Estimates, from a fitted model

Columns: ML-estimated E_g [eV]; ML-estimated volume per atom [Å³]; ML-estimated formation enthalpy [eV/atom]
Mg2Ge0.85Si0.15 (space group Fm-3m) 0.70 21.6 -0.34
Li0.25Na0.75AsSe2 1.71 24.8 -0.61
K0.4Na0.6LuSe2O6 5.05 15.41 -1.97
ZnTeRuO5 1.78 13.23 -1.32
HoNi0.552Pd0.368Sb 0.13 21.7 -1.05
CoIr3O6 1.39 10.80 -0.91
CsZn4In5Te6S6 2.05 28.8 -0.70
Bi3PTe3I3Br3 0.98 35.1 -0.38